Estimates for ideal, clean interfaces

surrogate r²SCAN+rVV10 run on I4/mmm Sr2TiO4(110) on I-42m Cu2ZnGeSe4(101) finished: interfacial work of separation = 1.19 J/m²
surrogate r²SCAN+rVV10 run on SnSe₂ (0001)/BAs (111)A junction finished: interfacial work of separation = 1.08 J/m²